Estimates only: a machine-learned model predicted what each named method would give, and no value below is a calculation or measurement. Some random noise has been added.

Turning to a single Na interstitial at the interface of Si(001) with an overlayer of amorphous Ga0.7La0.3O1.5 (remark: an idealized interface; a learned potential made the glass), the estimated r2SCAN interface segregation energy (referenced to the dopant inside the semiconductor, negative if the best interface site attracts it) amounts to -3.8 eV.
We consider a single Ag interstitial at the interface of Si(001) with an overlayer of amorphous Ta0.7Ga0.3O2.2 (remark: an idealized interface; a learned potential made the glass), for which the estimated r2SCAN solute segregation energy (energy with the dopant at its preferred interface site less that with it in the semiconductor) is about -0.8 eV.
In the estimated r2SCAN description of an interface between V (bcc) and SiGe(001) containing the Ga-on-Si substitution (remark: an idealized interface), the dopant segregation energy (positive if the dopant prefers the semiconductor interior to every interface site) is -0.6 eV.
According to estimated r2SCAN, the segregation energy per atom (most stable interface position minus a position inside the semiconductor) for Ni2Ge (Co2Si type) on Ge(110) with the Cu interstitial at the interface (remark: an idealized interface) equals -1.38 eV.
Estimated r2SCAN | substitutional Ga at the interface between Ag (fcc) and SiGe(001) (remark: an idealized interface) | solute segregation energy (energy with the dopant at its preferred interface site less that with it in the semiconductor) | -0.1 eV
The estimated r2SCAN segregation energy (best interface site versus semiconductor bulk, negative values favour pile-up) for substitutional Be at the interface that Si(001) forms with Re2P (remark: an idealized interface) is -2.1 eV.
In this work, the energy of segregation (dopant at the optimal interface site minus dopant in the semiconductor) for the W5Si3/Si(111) heterointerface hosting an interstitial vanadium atom (remark: an idealized interface) at the estimated r2SCAN level is -2.6 eV.
Method: estimated r2SCAN; property: minimum segregation energy (interface minus semiconductor interior, at the most favourable site); structure: Hf5Ge3 on SiGe(110) with C at an interstitial site at the interface (remark: an idealized interface); value: about -2.1 eV.
The interfacial segregation energy for Al occupying one Si site at the interface of amorphous La0.8Si0.2O1.6 on Si(001) (remark: an idealized interface; a learned potential made the glass), according to estimated r2SCAN, is -0.9 eV.
[estimated r2SCAN] The segregation energy (best interface site versus semiconductor bulk, negative values favour pile-up) for an interstitial Zn atom at the ZrAg (relaxed from COD 1509569)/Si(001) interface (remark: an idealized interface) is about -3.03 eV.
